Surrogate-model predictions

{"formula": "β-Si3N4", "case": "C on Si's site next to Ta on Si's site", "xc": "surrogate HSE06", "complex binding energy for total charge +2 [eV]": 0.27}
{"formula": "baddeleyite-type HfO2", "case": "O vacancy next to vanadium in an interstitial position", "xc": "ML-estimated DFT-HSE06", "remark": "shallow levels aren't counted", "(−1/−2) charge transition level above the VBM [eV]": 5.25}
{"formula": "CuAu-I ordered InGaAs2", "case": "vacant Ga site immediately neighbouring one Se atom in place of a host As atom, an ordered alloy", "xc": "ML-estimated HSE06", "pair binding energy (Se_As(+1) + v_Ga(-1) → Se_As–v_Ga(0)) [eV]": 0.83}
{"formula": "La2O3", "sg": "P-3m1", "case": "interstitial Ta diffusion, hexagonal, charge +2", "xc": "surrogate r2SCAN", "hopping barrier for long-range diffusion [eV]": 1.72}
{"formula": "HfZrO4", "sg": "Pc", "case": "Sc on the Hf site next to an O atom at an interstitial site, an ordered alloy", "xc": "ML-predicted HSE06", "remark": "shallow levels aren't counted", "+1/-1 level, VBM-referenced [eV]": 1.23}
{"formula": "bixbyite Y2O3", "case": "1NN complex of Ca at a site normally held by Y with one Fe atom in place of a host Y atom", "xc": "estimated HSE06", "binding energy (positive if they attract) (Ca_Y(0) + Fe_Y(+2) → Ca_Y–Fe_Y(+2)) [eV]": 0.45}
{"formula": "B3 AlAs", "case": "complex of H at an interstitial site and Li occupying one Al site at nearest-neighbour separation", "xc": "surrogate HSE06", "remark": "shallow levels aren't counted", "transition level above valence band (0/-1) [eV]": 0.36}
{"formula": "quartz-type GeO2", "case": "first-neighbour pair formed by one Zr atom in place of a host Ge atom and Fe at a site normally held by Ge", "xc": "ML-HSE06", "remark": "shallow levels aren't counted", "ε(+1/0) − E_V [eV]": 1.19}
{"formula": "HfSiO4", "case": "0 state of mobile interstitial Mn, zircon-type", "xc": "ML-predicted r2SCAN", "migration barrier [eV]": 0.55}
{"formula": "4H-SiC", "sg": "P63mc", "case": "vanadium (V, which isn't a vacancy) on Si's site next to interstitial Be", "xc": "ML-predicted DFT-HSE06", "E_bind (vanadium_{Si}^× + Be_{i}^•• -> (vanadium_{Si}–Be_{i})^••, > 0 is attractive) [eV]": 0.85}
{"formula": "quartz (SiO2)", "sg": "P3221", "case": "Ca on Si's site next to a vacancy of O", "xc": "estimated HSE06", "remark": "shallow levels aren't counted", "thermodynamic -1/-2 level above the valence band [eV]": 5.29}
{"formula": "ZrO2", "sg": "P21/c", "case": "interstitial Hf diffusion, monoclinic, charge 0", "xc": "ML-predicted r2SCAN", "migration energy [eV]": 2.45}